Estimates for ideal, clean interfaces

Calculations on RbAu(100) with an AlB2-type YSi₂(10-10) overlayer with ML-estimated r²SCAN+rVV10 (remark: this method failed a lab check: work of separation) yield an interfacial work of separation of 1.35 J/m^2.
Calculations on RuB₂(100) with a Sn(101) overlayer with ML-estimated r²SCAN+rVV10 yield an interfacial work of separation of 1.92 J/m^2.
Calculations on KSnAs(10-10) with an AlB2-type YSi₂(10-10) overlayer with ML-estimated r²SCAN+rVV10 (remark: this method failed a lab check: work of separation) yield an interfacial work of separation of 0.78 J/m^2.
With ML-estimated r²SCAN+rVV10, we obtain for PrH₂(111) with a PaAs(100) overlayer an interfacial work of separation of 1.38 J/m^2.
Calculations on SnWO₄(010) with a MgPdF₆(01-12) overlayer with ML-estimated r²SCAN+rVV10 yield an interfacial work of separation of 1.67 J/m^2.
With ML-estimated r²SCAN+rVV10, we obtain for Fm-3m LaN(100) on P3121 GeO2(01-11) an interfacial work of separation of 2.14 J/m^2.
Calculations on ThSiO₄(110) with a WP₂(010) overlayer with ML-estimated r²SCAN+rVV10 (remark: this method failed a lab check: work of separation) yield an interfacial work of separation of 1 J/m^2.
With ML-estimated r²SCAN+rVV10, we obtain for Cu₃PSe₄(010) with an Al(111) overlayer (remark: this method failed a lab check: work of separation) an interfacial work of separation of 1.05 J/m^2.
Calculations on Pmmn Cu3Al(001) on Pm-3m TiRe(100) with ML-estimated r²SCAN+rVV10 yield an interfacial work of separation of 4.08 J/m^2.
Calculations on PbTe(100) with a VNi₃(001) overlayer with ML-estimated r²SCAN+rVV10 (remark: this method failed a lab check: work of separation) yield an interfacial work of separation of 2.1 J/m^2.
With ML-estimated r²SCAN+rVV10, we obtain for cubic CdSe(110) with a cubic GeTe(100) overlayer an interfacial work of separation of 0.48 J/m^2.
With ML-estimated r²SCAN+rVV10, we obtain for Cs₂Se₃(110) with a HgF₂(111) overlayer an interfacial work of separation of 0.92 J/m^2.
Calculations on Al(100) with a ZrB₂(10-11) overlayer with ML-estimated r²SCAN+rVV10 yield an interfacial work of separation of 2.7 J/m^2.
With ML-estimated r²SCAN+rVV10, we obtain for I4/m Nb5Te4(110) on Pm-3m HoTl(100) an interfacial work of separation of 1.79 J/m^2.
Calculations on Fm-3m Cu(111) on I41md NbAs(001) with ML-estimated r²SCAN+rVV10 yield an interfacial work of separation of 3.92 J/m^2.
Calculations on SrAg₅(0001) with an Au(100) overlayer with ML-estimated r²SCAN+rVV10 yield an interfacial work of separation of 2.61 J/m^2.
Calculations on Zr(0001) on YF3(001) (β-YF3 structure) with ML-estimated r²SCAN+rVV10 (remark: this method failed a lab check: a work of adhesion's change between two substrates) yield an interfacial work of separation of 1.37 J/m^2.
Calculations on ZnRh₂O₄(100) with a Cu₂ZnGeTe₄(001) overlayer with ML-estimated r²SCAN+rVV10 yield an interfacial work of separation of 1.85 J/m^2.
With ML-estimated r²SCAN+rVV10, we obtain for α-W(110) with a Gd₂BiO₂(001) overlayer an interfacial work of separation of 3.53 J/m^2.
Calculations on AgTaF₆(110) with a MgV₂O₆(001) overlayer with ML-estimated r²SCAN+rVV10 yield an interfacial work of separation of 0.55 J/m^2.
With ML-estimated r²SCAN+rVV10, we obtain for Fm-3m ThN(100) on P42/mnm MnF2(100) (remark: this method failed a lab check: work of separation) an interfacial work of separation of 1.7 J/m^2.
Calculations on K₂PtS₂(001) with a Ti₂InN(0001) overlayer with ML-estimated r²SCAN+rVV10 (remark: this method failed a lab check: work of separation) yield an interfacial work of separation of 0.46 J/m^2.
With ML-estimated r²SCAN+rVV10, we obtain for Pm-3m NiAl(111) on Pm-3m CoGa(110) an interfacial work of separation of 3.21 J/m^2.
Calculations on Pnma Cr3C(011) on R-3c LaCuO3(11-20) with ML-estimated r²SCAN+rVV10 yield an interfacial work of separation of 5.46 J/m^2.
Calculations on Sn(110) with a WN(0001) overlayer with ML-estimated r²SCAN+rVV10 yield an interfacial work of separation of 3.41 J/m^2.
Calculations on CdTe(100) with a SrMg₂Sb₂(10-11) overlayer with ML-estimated r²SCAN+rVV10 yield an interfacial work of separation of 0.56 J/m^2.
With ML-estimated r²SCAN+rVV10, we obtain for BaSnO₃(100) with a Pt₂Si(100) overlayer (remark: this method failed a lab check: work of separation) an interfacial work of separation of 1.68 J/m^2.
With ML-estimated r²SCAN+rVV10, we obtain for Pm-3m TmAu(111) on P21/m TiS3(001) (remark: this method failed a lab check: work of separation) an interfacial work of separation of 2.62 J/m^2.
With ML-estimated r²SCAN+rVV10, we obtain for cubic SrZrO₃(100) with a PtGe(001) overlayer (remark: this method failed a lab check: work of separation) an interfacial work of separation of 1.15 J/m^2.
Calculations on Fdd2 Au2O3(110) on F-43m GaP(110) with ML-estimated r²SCAN+rVV10 yield an interfacial work of separation of 3.15 J/m^2.
Calculations on Pm-3m RuAl(100) on Fd-3m PrMg2(111) with ML-estimated r²SCAN+rVV10 yield an interfacial work of separation of 4.36 J/m^2.
With ML-estimated r²SCAN+rVV10, we obtain for MnIr(110) with a V(110) overlayer an interfacial work of separation of 5.5 J/m^2.